# Neural-network predictions for real and hypothetical materials (not calculations)

| Crystal | Symmetry | Case | Theory | Remark | Result |
|---|---|---|---|---|---|
| ScNb2Al3 | Cmmm | - | ML-r2SCAN | - | estimated band gap 0.00 eV |
| InAlP₂(001) with a Hf₂Ga overlayer | - | - | ML-r2SCAN with HSE06 band edges | this method failed a lab check | electron barrier 0.99 eV |
| AlCdSiAs₃ | P2₁ | - | ML-r2SCAN | - | estimated band gap 1.54 eV |
| PbGeO₃/BiAlO₃ interface grown on AgTaO₃(001) | - | - | an ML model of a dielectric-dependent hybrid + SOC | this method failed a lab check | electron barrier from the first layer into the second 1.70 eV |
| amorphous B at 3.639 g/cm³ | - | - | ML-r2SCAN+rVV10 | a learned potential made the glass | formation energy 0.28 eV/atom |
| GaAs/In0.3125Ga0.6875As on GaAs0.5P0.5(110) | - | - | ML-HSE06 + SOC | this method failed a lab check | hole barrier from the first layer into the second -0.18 eV |
| a-As₇Ge₇S₇Se₇₉ | - | - | ML-r2SCAN+rVV10 | a learned potential made the glass | formation energy 0.01 eV/atom |
| Ag₈In₇Sc₁₆Te | P4/mmm | - | ML-r2SCAN | - | plasma frequency 2.46 eV |
| hexagonal BaNiO₃(10-10)/orthorhombic RbO(011) interface | - | - | ML-r2SCAN+rVV10 with HSE06 band edges | - | valence offset (film less substrate) -1.71 eV |
| Ca3HfZr2N6 | C2/m | Sc on Ca's site | ML-HSE06 | further charges may be stable | transition level above valence band (+1/0) 1.36 eV |
| InZn₇La₂ | P-4m2 | - | ML-r2SCAN | - | plasma frequency 4.77 eV |
| HgCu₂SiTe₄ | I-42m | lanthanum at the mercury position, at the chemical potential limit most favorable to the defect | ML-r2SCAN+rVV10 with HSE06 band edges | further charges may be stable | formation energy with Fermi level in mid gap 1.92 eV |
| OsCa on amorphous HfO2 | - | - | ML-r2SCAN | a learned potential made the glass; this method failed a lab check | effective work function 3.30 eV |
| P-6m2 MoP(0001) on Fd-3m ZnCr2O4(111) | - | - | ML-r2SCAN+rVV10 with HSE06 band edges | this method failed a lab check | electron barrier 1.87 eV |
| Ti3Nb on amorphous ZrO2 with 2 O/nm² between them | - | - | ML-r2SCAN | a learned potential made the glass | unrelaxed work of separation 4.38 J/m² |
| NbNi₄Pt₃La₂ | P-4m2 | - | ML-r2SCAN | - | plasma frequency 2.70 eV |